Estimates, from a fitted model

# ML-estimated bandgap [eV]; ML-estimated Debye characteristic temperature [K]
Li3WIO4: 4.26 258
SnSe0.8I0.2: 1.05 175
HgPt2Te0.03Se2.97: 0.69 175
Cr0.5In0.5CdO4: 2.21 304
ErPdSb: 0.22 268
Mg2TaSb3: 0.50 226
N3SeS4Cl4.9Br0.1: 2.71 171
Li0.32Na0.68AsSe2: 1.69 192
BiSeCl: 1.52 149
AlAs0.1P0.9: 2.33 511
RbBaBr3: 6.26 140
CuRh0.95Ir0.05O2: 1.92 357
Nd5Sr2IO9 [Pnn2, #34]: 4.28 336
MgGa2SiAs4: 1.77 326
InHgGeSe3.4S0.6: 1.86 179
Mg0.16Mn0.84SiN2: 3.75 700